{"compound": "film of P4_2/nmc Zn3P2(101) on P-3m1 La2O2Se(0001)", "method": "ML-r²SCAN+rVV10 with HSE06 band edges", "VBO (Zn3P2 relative to La2O2Se) [eV]": 1.48}
{"compound": "film of R-3m Bi2GeTe4(0001) on Fm-3m Rb2TeCl6(100)", "method": "ML-r²SCAN+rVV10 with HSE06 band edges", "VBO (Bi2GeTe4 relative to Rb2TeCl6) [eV]": 0.86}
{"compound": "film of R-3 ZnPtF6(01-12) on P-3m1 SrMg2N2(0001), fit 2", "method": "ML-r²SCAN+rVV10 with HSE06 band edges", "VBO (ZnPtF6 relative to SrMg2N2) [eV]": -2.69}
{"compound": "Fm-3m SrF2(111) on Pm-3m SrTiO3(100)", "method": "ML-r²SCAN+rVV10 with HSE06 band edges", "VBO (SrF2 relative to SrTiO3) [eV]": -2.85}
{"compound": "Fm-3m LiCl(100) on F-43m BeTe(110)", "method": "ML-r²SCAN+rVV10 with HSE06 band edges", "VBO (LiCl relative to BeTe) [eV]": -3.33}
{"compound": "I-42d AgAlTe2(110) on F-43m ScPtSb(110)", "method": "ML-r²SCAN+rVV10 with HSE06 band edges", "VBO (AgAlTe2 relative to ScPtSb) [eV]": -1.31}
{"compound": "P-3m1 BaMg2P2(10-11) on Pm-3m SrZrO3(100)", "method": "ML-r²SCAN+rVV10 with HSE06 band edges", "VBO (BaMg2P2 relative to SrZrO3) [eV]": 2.58}
{"compound": "film of Amm2 BaTiO3(010) on Pbca ZnAs(010)", "method": "ML-r²SCAN+rVV10 with HSE06 band edges", "VBO (BaTiO3 relative to ZnAs) [eV]": -3.11}
{"compound": "film of Pnma LaFeO3(100) on Im-3 CoSb3(110)", "method": "ML-r²SCAN+rVV10 with HSE06 band edges", "VBO (LaFeO3 relative to CoSb3) [eV]": -2.44}
{"compound": "film of P4/nmm LaOF(001) on P6_3mc InN(11-20)", "method": "ML-r²SCAN+rVV10 with HSE06 band edges", "VBO (LaOF relative to InN) [eV]": -1.41}
{"compound": "film of P6_3/m AcCl3(10-10) on P6_3/mmc WS2(0001), fit 2", "method": "ML-r²SCAN+rVV10 with HSE06 band edges", "VBO (AcCl3 relative to WS2) [eV]": -3.08}
{"compound": "film of Cmc2_1 HfGeTe4(010) on P6_3/mmc WSe2(0001)", "method": "ML-r²SCAN+rVV10 with HSE06 band edges", "VBO (HfGeTe4 relative to WSe2) [eV]": 0.40}
{"compound": "Immm K2PtS2(001) on Fd-3m Ge(110), fit 3", "method": "ML-r²SCAN+rVV10 with HSE06 band edges", "VBO (K2PtS2 relative to Ge) [eV]": -0.54}
{"compound": "film of F-43m BeSe(111)A on Fm-3m BaO(100)", "method": "ML-r²SCAN+rVV10 with HSE06 band edges", "VBO (BeSe relative to BaO) [eV]": 1.22}
{"compound": "film of I4/m CsAgO(101) on P4_2/mnm TiO2(110)", "method": "ML-r²SCAN+rVV10 with HSE06 band edges", "VBO (CsAgO relative to TiO2) [eV]": 2.30}
{"compound": "film of F-43m BeSe(110) on P-3m1 Ba3MgNb2O9(11-20)", "method": "ML-r²SCAN+rVV10 with HSE06 band edges", "VBO (BeSe relative to Ba3MgNb2O9) [eV]": 2.63}
{"compound": "film of P4/mbm KAlF4(102) on Pm-3m CsPbCl3(100)", "method": "ML-r²SCAN+rVV10 with HSE06 band edges", "VBO (KAlF4 relative to CsPbCl3) [eV]": -5.33}
{"compound": "R-3 In6WO12(11-20) on C2221 Y3TaO7(010)", "method": "ML-r²SCAN+rVV10 with HSE06 band edges", "VBO (In6WO12 relative to Y3TaO7) [eV]": -0.79}
{"compound": "film of Fm-3m SrCl2(110) on P-6m2 InSe(0001)", "method": "ML-r²SCAN+rVV10 with HSE06 band edges", "VBO (SrCl2 relative to InSe) [eV]": -1.62}
{"compound": "film of Immm Na2PtO2(001) on F-43m SiGe(110)", "method": "ML-r²SCAN+rVV10 with HSE06 band edges", "VBO (Na2PtO2 relative to SiGe) [eV]": -0.67}
{"compound": "film of R3m GeTe(11-20) on I4/mmm K2HgO2(001)", "method": "ML-r²SCAN+rVV10 with HSE06 band edges", "VBO (GeTe relative to K2HgO2) [eV]": 0.21}
{"compound": "film of P4/nmm BiOBr(001) on Pm-3m PbTiO3(100)", "method": "ML-r²SCAN+rVV10 with HSE06 band edges", "VBO (BiOBr relative to PbTiO3) [eV]": -2.11}
{"compound": "film of P2_1/c GeS2(001) on I4/mmm Sr4As2O(101)", "method": "ML-r²SCAN+rVV10 with HSE06 band edges", "VBO (GeS2 relative to Sr4As2O) [eV]": -2.30}
{"compound": "film of P2_1/c Mg3P2O8(011) on R-3m KDyS2(10-14)", "method": "ML-r²SCAN+rVV10 with HSE06 band edges", "remark": "4f levels left out", "VBO (Mg3P2O8 relative to KDyS2) [eV]": -2.98}